According to ML-r²SCAN, ScMg2Pt9 (C2/m) has a plasma frequency of 4.17 eV.